These calculated values have been blurred a little, so none is exact

zinc-blende GaAs, nearest-neighbor pair of substitutional Zn on the Ga sublattice and Si on the As site; approximate HSE06; equilibrium binding energy at the conduction band's bottom -0.32 eV
alpha-Al2O3, Cl on O's site next to F on O's site; approximate HSE06; binding energy (positive if they attract) (between neutral defects) 1.82 eV
monoclinic HfO2, one Sn atom in place of a host Hf atom paired with an interstitial N atom at nearest-neighbour distance; approximate HSE06 (remark: N_i can rearrange into a lower defect); binding energy for Sn_Hf(0) + N_i(-1) → Sn_Hf–N_i(-1) 0.25 eV
4H-SiC, extra C atom between lattice sites paired with Mg at a site normally held by Si at nearest-neighbour distance; approximate HSE06 (remark: Mg_Si–C_i can rearrange into a lower defect); location of ε(+1/0) above the valence band edge 1.03 eV